# Estimates from a network trained on simulations for known or invented materials (not first-principles results)

Formula & Space group & Case & Theory & Defect formation enthalpy ΔHf [eV] \\
\hline
orthorhombic VMnMg2N4 & Pmn21, #31 & neutral nitrogen vacancy, N-rich limit & ML-r²SCAN & 1.91 \\